Source of all values: a machine-learned model estimating the named method's output, not calculations or measurements. Some random noise has been added.

Next is silicon containing an interstitial Ni atom attached to a vacancy whose nearest neighbours include three S, where ML-estimated HSE06 puts the interstitial trapping energy (energy before capture minus energy after, neutral charge states throughout) at 1.6 eV.
Q: What is the ML-estimated HSE06 neutral complex binding energy for the 1NN complex of a single Ca atom replacing Cd with one Ti atom in an interstitial position in zinc-blende CdTe? A: about 1.09 eV.
Modelling the first-neighbour pair formed by one O atom in place of a host Sb atom and interstitial Cr in GaSb with ML-estimated HSE06, one finds that the neutral binding energy (referenced to the two isolated neutral defects, positive if pairing is favoured) is 2.42 eV.
If ML-estimated r2SCAN is used for an interstitial S atom at the ZrSi2 (C49)/Ge(110) interface (remark: an idealized interface), the resulting interfacial dopant segregation energy is -3.6 eV.
What does ML-estimated HSE06 give for the defect-pair binding energy of S substituting for O in the first coordination shell of a single As atom replacing La in La2O3 (remark: all defects neutral)? -0.01 eV.
When the nearest-neighbour pair of the Si_O substitutional defect and an interstitial B atom in GeO2 (P3121) is treated with ML-estimated HSE06, the defect binding energy (pair and separate parts all uncharged, positive means bound) is about 3.4 eV.
System: the Sr(111)-on-Ta-ended ε-Fe2N-type Ta2N(10-11) interface carrying 9.4e14 atoms/cm² of B (remark: not checked against measurements); functional: ML-estimated r2SCAN; relaxed adhesion energy (work per area to split the interface, minimized over which surface keeps the impurity): 2.5 J/m2.
Checked the ML-estimated HSE06 total vacancy-dopant binding energy for the vacancy-centred Sb2Bi2V cluster in Si (remark: all defects neutral) and got 6.3 eV.
The table lists the ML-estimated r2SCAN+rVV10 relaxed separation work (lower of the values for leaving the impurity on the film or on the substrate) for a film of Li(110) on rock salt-type HfC(110) with 10.4 atoms/nm² of Cl at the interface (remark: this method has passed no lab check, and failed one on pairs that react) as 2.36 J/m².
